Neural-network predictions for known or invented materials (not simulated directly)

Calculations on melt-quenched amorphous Si33.4Al2.1O53.5N11 with ML-r2SCAN with HSE06's shift (remark: a learned potential made the glass; this method failed a lab check) yield an estimated optical band gap (Tauc) of 6.05 eV.